Machine-learning estimates, not calculations

| Compound | Space group | System | Method | Result |
|---|---|---|---|---|
| periclase (MgO) | - | nearest-neighbor V_Mg–Zn_Mg pair | ML-estimated HSE06 | Eb (neutral defects, energy cost of separating the pair) 1.32 eV |
| zinc-blende Si0.5Ge0.5 | - | nearest-neighbor F_i–Al_Si pair, alloy with ordered site occupancy | ML-estimated HSE06 | Eb ((Al_Si-F_i)^{-2} from Al_Si^{-1} + F_i^{-1}, energy cost of separating the pair) -0.21 eV |
| diamond cubic Si | Fd-3m | Ag on Si's site next to Ga on Si's site | surrogate HSE06 | Eb (neutral defects, energy cost of separating the pair) 1.33 eV |
| molybdenite (MoS2) | P63/mmc, #194 | nearest-neighbor Ta_Mo–Hf_Mo pair | ML-predicted HSE06 | Eb ((Hf_Mo-Ta_Mo)^{-1} from Hf_Mo^{0} + Ta_Mo^{-1}, energy cost of separating the pair) -0.03 eV |